Estimated by a model fitted to DFT

ZnTe [F-43m], Fe_Zn bound to a nearest-neighbour Zn vacancy in charge state -3, zinc-blende / ML-predicted r2SCAN / migration barrier 1.18 eV
θ-Al2O3 [C2/m], Be on Al's site next to C on O's site / ML-predicted HSE06 (remark: shallow levels aren't counted) / position of the +1/-1 level above the VBM 3.27 eV
monoclinic Ga2O3, one Li atom in an interstitial position adjacent to an extra Ga atom between lattice sites / estimated HSE06 / binding energy (positive if they attract) (Fermi level at the host's own trapped hole's level) -0.84 eV
zinc-blende GaP [F-43m], I on P's site next to Se on P's site / ML-HSE06 / binding energy, neutral complex from neutral partners 0.04 eV
rutile GeO2 [P42/mnm], interstitial Fe in the first coordination shell of a single Mn atom replacing Ge / surrogate HSE06 (remark: shallow levels aren't counted) / transition level above valence band (+3/+2) 0.62 eV
hafnon, HfSiO4, substitutional Al on the Hf sublattice next to Ta replacing a Si atom / surrogate HSE06 / binding energy for E_F pinned at mid-gap 0.81 eV
α-quartz SiO2, substitutional gallium on the silicon sublattice next to phosphorus substituting for oxygen / ML-HSE06 / neutral binding energy 3.59 eV
hexagonal La2O3 [P-3m1], K_La substitution paired with a N atom at an interstitial site / surrogate HSE06 (remark: shallow levels aren't counted) / thermodynamic charge transition level (-2/-3) from the valence band 3.01 eV
3C-SiC [F-43m], As-on-C substitution adjacent to Cl at a site normally held by C / ML-predicted HSE06 (remark: shallow levels aren't counted) / transition level above valence band (+4/+3) 0.92 eV
zinc-blende InP, H(i) in the -1 charge state / ML-r2SCAN / activation energy for migration 1.12 eV
wurtzite AlN, beryllium at an aluminum site next to sodium substituting for aluminum / ML-HSE06 / energy lowering upon pairing, Be_Al(0) + Na_Al(0) → Be_Al–Na_Al(0) 0.83 eV
cubic CaF2, H_i interstitial beside a W atom occupying a Ca site / estimated HSE06 (remark: shallow levels aren't counted) / ε(-1/-2) referenced to the valence band edge 8.75 eV